formula	symmetry	method	electronic dielectric constant
Ni8Sn2Mo6O23	Cmm2	ML-r2SCAN and HSE06	5.72
CdRuTeO6	P-31c	ML-HSE	4.92
Be2GeCN4	I-4	ML-r²SCAN	4.67
BaTiS3	R3m	ML-r²SCAN	10.2